Estimates, from a fitted model

Each compound, then its ML-estimated band gap [electron volts]
CsCaFeSeS₂ is 1.22
SrV2H4O4 is 2.38
Nd₃GaS₆ is 2.51
K₂Ga₃AgS₆ is 2.75
Co2P3H12N3O12 is 3.64
S₂Pb [#140] is 1.05
CsAgCl1.25F0.75 [Cmcm] is 3.78
SrSiHgSe₄ is 2.59
CdMgSr₂Te₄ is 2.05
Na2SiAu2S6 is 2.23
Te₀.₈₅Hf₀.₁₅O₂ [#92] is 3.88
La₃SiCuSe₇ is 2.14
Y₀.₂₅La₀.₇₅S₂ is 2.03
Cu₂PdS₄ is 0.77
Sr3Bi2SeO9 is 2.83
Ba2O3Pr0.02Sr0.98 is 4.36